Estimated by a model fitted to DFT

At the ML-r2SCAN+rVV10 level, the cubic Ba$_{2}$MgWO$_{6}$(111)/palmierite-type Ba$_{3}$V$_{2}$O$_{8}$(0001) interface shows an interfacial work of separation of 1.7 J/m².

At the ML-r2SCAN+rVV10 level, the hexagonal Hf$_{5}$Ge$_{3}$(0001)/orthorhombic HfTe$_{5}$(010) interface shows an interfacial work of separation of 1.7 J/m².